Approximate values from a learned model for real and hypothetical materials (not simulated directly)

Q: What does ML-r2SCAN+rVV10 give for rhombohedral Pu₃S₈Tl₃U (R3̄m)?
A: The effective mass of electrons is 8.2 m₀.

Q: What does ML-r2SCAN with HSE06 band edges give for an In-on-Sn substitution in tetragonal O₃SnSr (I4/mcm) (remark: further charges may be stable)?
A: The (0/+) donor level above the valence band is 0.60 eV.

Task: estimate the ML-r2SCAN+rVV10 result for monoclinic Cl₈Hg₂PdRb₂ (C2/m).
Answer: enthalpy of formation -1.30 eV per atom

Q: What does ML-DFT (r2SCAN) give for orthorhombic Nb₂O₅(110) surface (Pmmn) (from the bulk band edges)?
A: The E_vac − E_VBM is 6.82 eV.

Task: estimate the ML-DFT (r2SCAN) result for the ZnSe (001)–TaNi₂ interface.
Answer: interface energy E_int 1.26 J/m2

Task: estimate the ML-DFT (r2SCAN) result for triclinic C₈H₆N₂O₂ (P1̄).
Answer: static dielectric constant ε0 4.31

Task: estimate the ML-DFT (r2SCAN) result for trigonal Au₂BeCu₂O₉S₄ (P3̄).
Answer: ε_inf 4.28

Q: What does ML-r2SCAN+rVV10 with HSE06 band edges give for the interface between In (101) and Pb-terminated PbTiO₃ (100)?
A: The n-type barrier height is 1.08 eV.

Q: What does ML-r2SCAN+rVV10 with HSE06 band edges give for ZnSe (110) contacted by PtIn₂ (110) (remark: this method failed a lab check)?
A: The n-type barrier height is 0.96 eV.

Task: estimate the ML-r2SCAN+rVV10 result for monoclinic H₁₁KO₄S₁₄ (C2/c).
Answer: shear modulus 5.2 GPa

Q: What does an ML model of the study of a defect (r2SCAN, against HSE06's band edges) give for interstitial C in Ca2Hf3O8 (C2/m) (remark: further charges may be stable)?
A: The E_f(defect) at EF = (EV + EC)/2 for the most favorable chemical potentials is 4.20 eV.

Task: estimate the ML-r2SCAN+rVV10 result for Se and P on each other's sites in Sc21P13Se3S2 (P-42m) (charge: 0).
Answer: swap energy ΔE_swap for two nearby atoms -0.04 eV